Rough figures, taken from calculations and perturbed at random

approximate HSE06 predicts that Zr at a site normally held by In adjacent to the F interstitial in bixbyite In2O3 in Ia-3 (remark: F_i can rearrange into a lower defect) has a fixed-charge binding energy for Zr_In(+1) + F_i(0) → Zr_In–F_i(+1) of 0.59 eV.

approximate HSE06 predicts that Hf in place of one Si atom beside C substituting for O in low quartz (SiO2) (remark: C_O–Hf_Si(-1) has rearranged away from the named sites; C_O–Hf_Si(-2) has rearranged away from the named sites) has a -1/-2 thermodynamic level (from VBM) of 5.3 eV.

approximate HSE06 gives a complex of a Si_Hf substitution and a Cu atom at an interstitial site in monoclinic HfO2 in P21/c a transition level above valence band (+1/0) of 4.18 eV.

approximate HSE06 predicts that In on Ga's site next to a vacancy of Ga in wurtzite GaN (remark: In_Ga–v_Ga can rearrange into a lower defect) has a binding energy (positive if they attract) (between neutral defects) of 0.2 eV.

approximate HSE06 predicts that a complex of a Ga atom occupying a Si site and an extra, interstitial C atom in silicon has a 0/-1 transition level relative to the CBM (downward) of 0.72 eV.

approximate HSE06 gives Se_Si + V_Si complex [+1] in 4H-SiC (unpaired electrons: 1) a migration barrier (within the (0 0 1) plane) of 6.61 eV.

approximate HSE06 predicts that sulfur in place of one oxygen atom beside an aluminum atom occupying a gallium site in β-Ga2O3 has a complex binding energy, Al_Ga(0) + S_O(0) → Al_Ga–S_O(0) of -0.2 eV.

approximate HSE06 predicts that the nearest-neighbour pair of Si occupying one Al site and a single Mg atom replacing Al in alpha-Al2O3 in R-3c (remark: some electrons of Mg_Al–Si_Al(-4) may be the host's own) has a transition level for -2/-4 relative to the VBM of 7.67 eV.

approximate HSE06 gives a nearest-neighbor pair of a Bi atom occupying a Ge site and Bi substituting for Ge in diamond-cubic Ge in Fd-3m a complex binding energy for total charge +2 of -0.42 eV.

approximate HSE06 predicts that the nearest-neighbour pair of substitutional Ca on the Zr site and Ta occupying one Zr site in monoclinic ZrO2 (remark: the host may rearrange around Ca_Zr–Ta_Zr(+1); the host may rearrange around Ca_Zr(0)) has a binding energy (positive if they attract) (Ca_Zr(0) + Ta_Zr(+1) → Ca_Zr–Ta_Zr(+1)) of 0.27 eV.